Machine-learning estimates, not calculations

At the ML-HSE06 hybrid DFT level, N substituting for O next to Fe substituting for Hf in ferroelectric orthorhombic HfO₂ (remark: shallow levels aren't counted) shows a (−/0) defect level above the top of the valence band of 2.21 eV.